Approximate values from a learned model for materials that may not exist (not first-principles results)

| Formula | Space group | Case | Method | Energy cost of swapping two nearby atoms [eV] |
|---|---|---|---|---|
| FeAsPt₂ | P4/nmm | Fe_As + As_Fe antisite pair, charge: 0 | ML-r²SCAN | 1.30 |
| TiMnSn | P-62m | Mn_Ti + Ti_Mn antisite pair, charge: 0 | ML-r²SCAN | 0.74 |
| SrSiO3 | I-4 | Sr and Si on each other's sites, charge: 0 | ML-r2SCAN+rVV10 | 5.94 |
| MnN₆Ge₆ | P6/mmm | N_Mn + Mn_N antisite pair, charge: 0 | ML-r²SCAN | 4.84 |
| AgIrO₃ | Fd-3m | Ir_O + O_Ir antisite pair, charge: 0 | ML-r²SCAN | 5.45 |
| Sr3Ga3Hf2SbO14 | P321 | Ga and Hf on each other's sites, charge: 0 | ML-r²SCAN | 1.09 |
| TiV2Se4 | Fdd2 | V and Ti on each other's sites, charge: 0 | ML-r²SCAN | 0.51 |
| Mg4P6ON12 | I-43m | N and O on each other's sites, charge: 0 | ML-r²SCAN | 1.10 |
| Sr₃Ni₄Ge₄ | Immm | Ge_Ni + Ni_Ge antisite pair, charge: 0 | ML-r²SCAN | 0.96 |
| Hf₅NbC₆ | C2/m | Hf_Nb + Nb_Hf antisite pair, charge: 0 | ML-r²SCAN | 0.08 |
| Mg₃Zn₃Si₆Sb₈As₄ | P-3 | Zn_Mg + Mg_Zn antisite pair, charge: 0 | ML-r²SCAN | 0.15 |
| cubic Li3SmAl5PO13 | I23 | Al–Sm antisite pair, charge: 0 | ML-r²SCAN | 3.82 |